ML estimates for known or invented materials.

ML-r2SCAN predicts that the (203) surface of HfZr2N4 in C2/m has a VBM depth below vacuum of 5.10 eV. ML-r2SCAN predicts that the (11-22) surface of Mg3SeS2 in P-3m1 has a VBM depth below vacuum of 5.42 eV. ML-r2SCAN predicts that the (001) face of monoclinic Si6Sn7O26 in No. 4 has a VBM depth below vacuum of 7.81 eV. ML-r2SCAN gives the (11-20) face of rhombohedral Ca4RuO6 in No. 167 a VBM depth below vacuum of 2.69 eV. ML-r2SCAN predicts that the (151) face of orthorhombic Ti3O3N2 in No. 36 has a VBM depth below vacuum of 6.17 eV. ML-r2SCAN gives the (110) face of orthorhombic Hg3Ti2O7 in No. 36 a VBM depth below vacuum of 6.47 eV. ML-r2SCAN+rVV10 gives the (111) face of orthorhombic KCuGa2Se4 in No. 63 a VBM depth below vacuum of 4.66 eV. ML-r2SCAN+rVV10 predicts that the (10-11) surface of Rb2MnZr3S8 in R3m has a VBM depth below vacuum of 4.11 eV. ML-r2SCAN+rVV10 predicts that the (20-1) face of monoclinic K3NdAs2S8 in No. 15 (remark: 4f levels left out) has a VBM depth below vacuum of 5.07 eV. ML-r2SCAN gives the (001) face of orthorhombic stannic oxide in No. 62 a VBM depth below vacuum of 7.79 eV. ML-r2SCAN predicts that the (-111) surface of Ca3Be6SnGe2S14 in P1 has a VBM depth below vacuum of 5.64 eV. ML-r2SCAN gives the (100) face of cubic tungsten disulphide in No. 205 a VBM depth below vacuum of 5.15 eV. ML-r2SCAN predicts that the (001) face of monoclinic LuMo(PS4)3 in No. 14 has a VBM depth below vacuum of 6.33 eV. ML-r2SCAN+rVV10 predicts that the (102) face of tetragonal MgIn2SiN4 in No. 121 has a VBM depth below vacuum of 5.02 eV. ML-r2SCAN predicts that the (001) face of monoclinic Al23Tl9In2S40 in No. 4 has a VBM depth below vacuum of 5.45 eV. ML-r2SCAN+rVV10 predicts that the (112) face of orthorhombic Zn2PtO4 in No. 74 has a VBM depth below vacuum of 5.73 eV. ML-r2SCAN predicts that the (100) face of tetragonal ZnInAlTe4 in No. 82 has a VBM depth below vacuum of 5.52 eV. ML-r2SCAN+U gives the (001) face of orthorhombic CoSnTa2O8 in No. 63 a VBM depth below vacuum of 6.20 eV. ML-r2SCAN gives the (111) face of cubic Ho3BiS6 in No. 206 (remark: 4f levels left out) a VBM depth below vacuum of 5.84 eV. ML-r2SCAN gives the (20-1) surface of Zn3Te2O in P21 a VBM depth below vacuum of 5.54 eV. ML-r2SCAN+rVV10 gives the (0001) surface of As6Sb4Se15 in P-3 a VBM depth below vacuum of 5.46 eV. ML-r2SCAN predicts that the (100) surface of YPtGaO5 in Pbam has a VBM depth below vacuum of 5.10 eV. ML-r2SCAN+rVV10 gives the (001) surface of C16H15N3O2S in P-1 a VBM depth below vacuum of 5.22 eV. ML-r2SCAN+rVV10 gives the (001) face of orthorhombic ScTeBr in No. 59 a VBM depth below vacuum of 5.65 eV.